Estimates from a network trained on simulations for real and hypothetical materials

We ran ML-r2SCAN+rVV10 on C₁₃H₁₁IN₂O₇ in P1̄ and found that its electron effective mass m* is 7.9 m_e. We ran ML-r2SCAN+rVV10 on Cs2CdZnP2 in Ibam and found that its electron effective mass m* is 0.31 m_e. We ran ML-r2SCAN+U on CuSSiO₅ in P1̄ and found that its electron effective mass m* is 13.9 m_e. When SrUTaO₆ in P3̄1c is calculated with ML-r2SCAN+U, the electron effective mass m* is 13.3 m_e. When Na3Li2MnO6 in C2/m is calculated with ML-r2SCAN, the electron effective mass m* is 2.9 m_e. When Sr₃TeS₂ in P3̄m1 is calculated with ML-r2SCAN+rVV10, the electron effective mass m* is 0.40 m_e. When Rb₃NaH₄ in I4̄3m is calculated with ML-r2SCAN+rVV10, the electron effective mass m* is 0.64 m_e. When Ba₂SnS₄ in Pnma is calculated with ML-r2SCAN+rVV10, the electron effective mass m* is 0.67 m_e. When LaSi₂BiO₇ in P2 is calculated with ML-r2SCAN, the electron effective mass m* is 1.53 m_e. When Li₂SrAt₄ in C2/m is calculated with ML-r2SCAN+rVV10, the electron effective mass m* is 0.30 m_e. When SrCaMg4Cr2N8 in Pn-3m is calculated with ML-r2SCAN, the electron effective mass m* is 2.16 m_e. When C18H20N2Sn2 in P-1 is calculated with ML-r2SCAN+rVV10, the electron effective mass m* is 3.7 m_e. When CoWSbO₆ in P4₂nm is calculated with ML-r2SCAN+U, the electron effective mass m* is 2.64 m_e. We ran ML-r2SCAN on K₂CaV₂O₇ in P1̄ and found that its electron effective mass m* is 14.6 m_e. When Fr2Zn3P2Br7Cl in Imm2 is calculated with ML-r2SCAN+rVV10, the electron effective mass m* is 0.62 m_e. When Cu₂TiO₃ in Pmmn is calculated with ML-r2SCAN+U, the electron effective mass m* is 1.35 m_e. When Na₂MnFe₂(SeO₄)₃ in C2/c is calculated with ML-r2SCAN+U, the electron effective mass m* is 14.2 m_e. When KAgBe₂As₂ in P3̄m1 is calculated with ML-r2SCAN, the electron effective mass m* is 0.54 m_e. When C₉H₁₅NO in P2₁ is calculated with ML-r2SCAN+rVV10, the electron effective mass m* is 4.8 m_e. We ran ML-r2SCAN on Mg₂HgRhO₆ in P2₁/c and found that its electron effective mass m* is 2.77 m_e. We ran ML-r2SCAN+U+rVV10 on RbMgVBr6 in C2 and found that its electron effective mass m* is 15.6 m_e. When CaH2F2 in C2/m is calculated with ML-r2SCAN+rVV10, the electron effective mass m* is 1.15 m_e. When Rb₁₀Na₅Al₃Ga₂O₁₅ in Cmme is calculated with ML-r2SCAN, the electron effective mass m* is 0.44 m_e. When Ca₂OF₂ in Ibam is calculated with ML-r2SCAN, the electron effective mass m* is 0.58 m_e.